ML estimates for materials that may not exist (not simulated directly)

Formula & Symmetry & Method & Enthalpy of formation [eV/atom] \\
\hline
HgIn14Se14 & R3 & ML-r2SCAN+rVV10 & -0.57 \\